Please note that all values here are machine-learned estimates of the indicated method's results, not actual calculations or measurements. Some random noise has been added.

Q: What is the estimated HSE06 association energy for neutral pair from neutral constituents (positive = bound) for a vacancy of Se next to Cl on Se's site in 2H-WSe2 (P63/mmc)? A: about 0.4 eV.
System: interstitial Ag next to interstitial Hf in HfO2 (Pca21); functional: estimated HSE06; binding energy (positive if they attract) (between neutral defects): about 0.0 eV.
The short answer is that the estimated HSE06 binding energy (positive if they attract) (between neutral defects) for the W-W pair (W(Sr)–W(i)) in tetragonal SrTiO3 is about 5.2 eV.
For the association energy (neutral defects, > 0 is attractive) for an arsenic-for-selenium substitution neighboring a chlorine interstitial in 2H-tungsten diselenide, the estimated HSE06 value is 1.29 eV.
In the case of the Te–Li complex (Te(As)–Liᵢ) in B3 AlAs, the binding energy (positive if they attract) (between neutral defects) from estimated HSE06 is 0.1 eV.
Entry for a vacancy of O next to interstitial Al in theta-Al2O3 (C2/m): estimated HSE06 Eb for neutral defects (> 0 is attractive) = 2.7 eV.
Within the estimated HSE06 approximation, the Eb for neutral pair from neutral constituents (positive means attraction) for the Ga(Sn)-Li(i) complex in tetragonal tin monoxide takes the value 1.68 eV.
[estimated HSE06] The pair binding energy for neutral defects (energy cost of separating the pair) for vanadium incorporated on the Cd sublattice adjacent to Sn incorporated on the Cd sublattice in zinc-blende CdTe (F-43m) is about 1.0 eV.
